{"compound": "AgRhO2", "space_group": "R-3m, #166", "method": "ML-DFT (r2SCAN)", "electron band mass [m_e]": 0.5}